Properties predicted by machine learning for possibly hypothetical materials

compound, theory, remark, V_th shift [V]
amorphous SiO2/HfO2 with an oxide layer of 75% In and 25% Yb, ML-r²SCAN, a learned potential made the glass; this method failed a lab check; the HfO2 is largely crystalline, -0.156
amorphous SiO2/HfO2 with an oxide layer of 50% Mo and 50% Th, ML-r²SCAN, a learned potential made the glass; this method failed a lab check; the HfO2 is largely crystalline, -0.275
amorphous SiO2/HfO2 with an oxide layer of 50% Ti and 50% Y, ML-r²SCAN, a learned potential made the glass; this method failed a lab check; the HfO2 is largely crystalline, -0.182
"(Ba,Pa)O_x-inserted amorphous SiO2/HfO2 (inserted cations: 50% Ba, 50% Pa)", ML-r²SCAN, a learned potential made the glass; this method failed a lab check; the HfO2 is largely crystalline, -0.688